Within ML-r²SCAN with HSE06 band edges, interstitial F in BaHgRhF10 (space group Pmmn) (remark: further charges may be stable) is found to have a transition level above valence band (+1/0) of 1.1 eV.
Within ML-hybrid DFT (HSE06), a niobium-for-antimony substitution in Na3SbO3 (space group I-43m) (remark: further charges may be stable) is found to have a transition level above valence band (+1/0) of 2.2 eV.
A missing tungsten atom in Nd2WO6 (space group Pmn2_1) was studied in ML-r²SCAN with HSE06 band edges (remark: further charges may be stable; 4f levels left out), where its transition level above valence band (+1/0) equals 1.4 eV.
Within ML-hybrid DFT (HSE06), a manganese-for-gallium substitution in chalcopyrite Ga0.5Al0.5N (remark: further charges may be stable) is found to have a transition level above valence band (+1/0) of 1.2 eV.
A chromium-for-aluminum substitution in spodumene (LiAlSi2O6) was studied in ML-hybrid DFT (HSE06) (remark: further charges may be stable), where its transition level above valence band (+1/0) equals 1.3 eV.
V on Cu's site in CuInSiS4 (space group I-4) was studied in ML-r²SCAN with HSE06 band edges (remark: further charges may be stable), where its transition level above valence band (+1/0) equals 2.2 eV.
Within ML-r²SCAN with HSE06 band edges, a nickel-for-magnesium substitution in Ba2MgGe2O7 (space group P-42_1m) (remark: further charges may be stable) is found to have a transition level above valence band (+1/0) of 2.2 eV.
The hydrogen interstitial in triclinic BiNbO4 was studied in ML-DD-RSH-CAM (remark: further charges may be stable), where its transition level above valence band (+1/0) equals 3.6 eV.